{"compound": "Ti2V2Sn3Bi10", "space_group": "P-31m", "system": "V and Bi on each other's sites, charge: 0", "method": "ML-r2SCAN meta-GGA", "energy required to interchange two atoms on nearby lattice sites [eV]": 2.24}
{"compound": "In₄AsP₃", "space_group": "P4̄3m, cubic", "system": "one arsenic and one indium atom with their lattice sites swapped, charge: 0", "method": "ML-r2SCAN meta-GGA", "energy required to interchange two atoms on nearby lattice sites [eV]": 3.09}
{"compound": "Sc₅HfIr₆", "space_group": "Immm, orthorhombic", "system": "one scandium and one hafnium atom with their lattice sites swapped, charge: 0", "method": "ML-r2SCAN meta-GGA", "energy required to interchange two atoms on nearby lattice sites [eV]": -0.05}
{"compound": "W₃BS₈", "space_group": "Pmc2₁, orthorhombic", "system": "one sulfur and one tungsten atom with their lattice sites swapped, charge: 0", "method": "ML-r2SCAN meta-GGA", "energy required to interchange two atoms on nearby lattice sites [eV]": 7.56}
{"compound": "MgNi₂As₂", "space_group": "I4/mmm, tetragonal", "system": "one arsenic and one nickel atom with their lattice sites swapped, charge: 0", "method": "ML-r2SCAN meta-GGA", "energy required to interchange two atoms on nearby lattice sites [eV]": 2.11}
{"compound": "YSbOSe₂", "space_group": "P4/nmm, tetragonal", "system": "one yttrium and one oxygen atom with their lattice sites swapped, charge: 0", "method": "ML-r2SCAN meta-GGA", "energy required to interchange two atoms on nearby lattice sites [eV]": 8.48}
{"compound": "HfSc₆Ge₃", "space_group": "P4₂/mmc, tetragonal", "system": "one germanium and one hafnium atom with their lattice sites swapped, charge: 0", "method": "ML-r2SCAN meta-GGA", "energy required to interchange two atoms on nearby lattice sites [eV]": 1.87}
{"compound": "Lu2CuO4", "space_group": "I4/mmm", "system": "Cu and Lu on each other's sites, charge: 0", "method": "ML-r2SCAN+U", "energy required to interchange two atoms on nearby lattice sites [eV]": 2.01}
{"compound": "NbSb₁₆", "space_group": "Cmcm, orthorhombic", "system": "one niobium and one antimony atom with their lattice sites swapped, charge: 0", "method": "ML-r2SCAN meta-GGA", "energy required to interchange two atoms on nearby lattice sites [eV]": 2.79}
{"compound": "PbMgPtF6", "space_group": "P-31c", "system": "Mg and Pt on each other's sites, charge: 0", "method": "ML-r2SCAN+U", "energy required to interchange two atoms on nearby lattice sites [eV]": 0.56}
{"compound": "NiPt5", "space_group": "I4/mcm", "system": "Pt and Ni on each other's sites, charge: 0", "method": "ML-r2SCAN meta-GGA", "energy required to interchange two atoms on nearby lattice sites [eV]": 0.19}
{"compound": "C₁₀H₁₈O₄", "space_group": "P1̄, triclinic", "system": "one carbon and one oxygen atom with their lattice sites swapped, charge: 0", "method": "ML-r2SCAN meta-GGA", "energy required to interchange two atoms on nearby lattice sites [eV]": 1.91}
{"compound": "Ca2GeO4", "space_group": "I4/mmm", "system": "Ca and Ge on each other's sites, charge: 0", "method": "ML-r2SCAN meta-GGA", "energy required to interchange two atoms on nearby lattice sites [eV]": 4.87}
{"compound": "Be2FeGa", "space_group": "Fm-3m", "system": "Fe and Ga on each other's sites, charge: 0", "method": "ML-r2SCAN meta-GGA", "energy required to interchange two atoms on nearby lattice sites [eV]": 0.73}
{"compound": "K₃Mo₂O₇Br", "space_group": "P6₃/mmc, hexagonal", "system": "one potassium and one molybdenum atom with their lattice sites swapped, charge: 0", "method": "ML-r2SCAN meta-GGA", "energy required to interchange two atoms on nearby lattice sites [eV]": 6.12}
{"compound": "LiSc₂Tl", "space_group": "C2/m, monoclinic", "system": "one lithium and one scandium atom with their lattice sites swapped, charge: 0", "method": "ML-r2SCAN meta-GGA", "energy required to interchange two atoms on nearby lattice sites [eV]": 0.33}